The following values are all machine-learning estimates of the named functional's results, rather than calculations or measurements. Some random noise has been added.

The ML-estimated r2SCAN result for the energy of segregation (dopant at the optimal interface site minus dopant in the semiconductor) of Be substituting for Ge where Ag meets Ge(110) (remark: an idealized interface) is about -0.6 eV.
The ML-estimated r2SCAN number for the segregation energy of an interstitial Al atom at the Si(111) face beneath a layer of ScNiSi (relaxed from COD 1523283) (remark: an idealized interface) is -0.7 eV.
At the ML-estimated r2SCAN level, the relaxed work of separation (cost per unit area of detaching the film, with the impurity on the more favourable face) for OsO2(110) (rutile structure) coated with Pd(111), with 5.0e14 Cl atoms per square centimetre at the boundary (remark: not checked against measurements) is 0.5 J/m².
For the relaxed work of separation (impurity left on the energetically preferred surface) of the RuAl(110)/VC(001) (rock salt structure) interface after the addition of 5.2e14 atoms/cm² of B (remark: this method has passed no lab check, and failed one on pairs that react), ML-estimated r2SCAN+rVV10 yields 3.1 J/m2.
For an interstitial Al atom adjacent to the H_O substitutional defect in CeO2, we find the ML-estimated HSE06 pair dissociation energy (energy needed to split the neutral pair into isolated neutral defects) to be 2.75 eV.
Next is a single Br atom replacing N as a nearest neighbour of one H atom in place of a host N atom in Si3N4 (P63/m), where ML-estimated HSE06 puts the association energy (energy released on pairing, with all species neutral) at 4.5 eV.
The value we adopt for the ML-estimated r2SCAN+rVV10 work of separation (relaxed, with the impurity staying on whichever surface gives the lower energy) of the Ni(001)/YF3(111) (β-YF3 structure) boundary decorated with an amount of H equivalent to 0.56 ML (remark: this method failed a lab check: a work of adhesion's change between two substrates) is 0.97 J/m².
The ML-estimated HSE06 data give the pair stabilization energy (energy saved by combining two neutral defects into a neutral complex) for a defect pair in rock-salt MgO with one O atom in an interstitial position next to the Mg monovacancy as 1.92 eV.
